{"compound": "double perovskite La2NiTiO6", "system": "interstitial H atom", "method": "an ML model of the study of a defect (r²SCAN, against HSE06's band edges)", "remark": "further charges may be stable", "ΔHf of the defect at EF = E_VBM + Eg/2 in its most favorable growth limit [eV]": 1.08}
{"compound": "NiPbMo2N8", "space_group": "R-3", "system": "evaluated at temperature T = 300 K", "method": "ML-DFT (r2SCAN)", "isotopically pure lattice thermal conductivity [W/m·K]": 2.48}